Formula & Functional & Remark & Work of separation [J/m²] \\
\hline
Pt₃Sn(111) on Nb₂C(011̄1) & ML-r2SCAN+rVV10 & this method failed a lab check & 3.76 \\
CuAu(101) on LiGaO₂(100) & ML-r2SCAN+rVV10 & this method failed a lab check & 1.48 \\
Cu(001) on VN(001) (rock salt structure) & ML-r2SCAN+rVV10 & this method failed a lab check & 1.88 \\
Zn(0001) on LaGaO₃(100) & ML-r2SCAN+rVV10 & this method failed a lab check & 0.80 \\
TiAl(101) on N-ended MoN(11−20) (δ-MoN structure) & ML-r2SCAN+rVV10 & this method failed a lab check & 3.53 \\
Sr(111) on Pt₂Si(101) & ML-r2SCAN+rVV10 & this method failed a lab check & 2.51 \\
Os(0001) on NaTaO₃(120) & ML-r2SCAN+rVV10 & this method failed a lab check & 1.10 \\
Cr(110) on ZrO2-terminated BaZrO₃(001) & ML-r2SCAN+rVV10 & this method failed a lab check & 1.60 \\